A fitted model's guesses for materials that may not exist (not calculations).

| Formula | Space group | Method | Result |
|---|---|---|---|
| GeS | Cmcm | ML-r²SCAN | ε_elec from r2SCAN 16.2 |
| La2Mg6Al8Sn4PbN20 | P-1 | ML-r²SCAN | ε_elec from r2SCAN 5.79 |
| Na24Er7BiI48 | P-1 | ML-r²SCAN | ε_elec from r2SCAN 3.64 |
| Mg2Ta2O7 | Fd-3m | ML-r²SCAN | electronic dielectric constant 4.54 |
| Na2Mg2V3CdAgO12 | I-4 | ML-HSE06 | electronic dielectric constant 3.42 |
| K2BeSnSe4 | I-42m | ML-r²SCAN | ε_elec from r2SCAN 5.11 |
| ordered Ba0.5Sr0.5MoO3F2 | P-1 | ML-HSE06 | electronic dielectric constant 2.92 |
| V3O3Cl2F | I4/m | ML-HSE06 | electronic dielectric constant 3.94 |